1. ScRu–SiGe(100) interface: ML-r²SCAN with HSE06 band edges (remark: this method failed a lab check) electron barrier 0.4 eV
2. LiNi4SnRh4 (P-1), (110) face: ML-DFT-r2SCAN work function 4.2 eV